Estimates, from a fitted model

For each compound: ML-estimated atomic volume Ω [Å³]; ML-estimated rigidity [gigapascals]; ML-estimated melting point [K]; ML-estimated formation enthalpy [eV per atom]; ML-estimated characteristic Debye temperature [K]
CaTb₅Ag: 31 17.3 1086 -0.12 170
CuLa2P2H6O12: 10.7 30.3 1108 -2.2 410
CsGaBV₂HO₉: 13.5 29.6 1076 -2.3 370
Ni₄VO₈ (C2/m): 10.3 61 1510 -1.4 500
NdTeCo (Pnma): 23 31.9 1589 -0.9 220
Nd₂Mn₂O₇: 11.6 91 1988 -2.9 520
KYTe2: 35 18.6 1583 -1.6 200
BH₂C₃N₂ClF₂ (C2/c): 13.0 5.6 414 -0.63 230
SnH₆Ag₂SOF₂: 12.6 8.0 464 -0.78 190
Y₆Ca₃Tl₂Te₁₅: 32 20.4 1457 -1.4 180
Cr₅H₁₂PCs₂F₅ (Cc): 12.9 13.5 622 -1.0 270
NiH₆N₆C₄F₂: 10.3 12.8 500 -0.30 350
Cu₇NiSi₁₆: 15.2 52 1063 -0.04 470
sodium permanganate (Pnma): 14.1 11.9 615 -1.4 290
Tb₅Sb₃H: 24 45.2 2036 -1.1 240
DyWC₂: 12.8 124 2777 -0.44 440
NaCrSe1.98O0.02: 20 30.6 1328 -1.0 280
K₃SmGa₃B₁₂O₁₂I: 15.7 27.7 1286 -2.0 370
Tl0.25Ag0.75LaS2 (R-3m): 24 26.3 1459 -1.6 230
Zn₂Cs₀.₉₅K₀.₀₅F: 24 13.9 836 -1.3 190
Y₀.₉₇Gd₀.₀₃H₂BrS₂ (P2₁/m): 19.7 13.8 789 -1.3 230
LiFe₃H₆Se₂O₁₄: 10.0 30.5 773 -1.3 430
RbLiMo₃S₁₀: 24 9.7 897 -0.75 200
Cu₂As₉P₃Se₉Br₂: 26 12.1 684 -0.18 180